## Zn3TeO2 (space group Cc, #9), antisite oxygen on the zinc sublattice
ML-HSE06 hybrid DFT results
remark: further charges may be stable
transition level above valence band (+1/0): 0.46 eV

## Ag2CdSnS4 (space group I-42m), Sb on Sn's site
ML-HSE06 hybrid DFT results
remark: further charges may be stable
transition level above valence band (+1/0): 1.02 eV

## BaBe2Bi2 (space group P-3m1, #164), interstitial barium
ML-HSE06 hybrid DFT results
remark: further charges may be stable
transition level above valence band (+1/0): 0.57 eV

## RaAu2S2 (space group I4_1/amd, #141), antisite gold on the sulfur sublattice
ML-HSE06 hybrid DFT results
remark: further charges may be stable
transition level above valence band (+1/0): 0.80 eV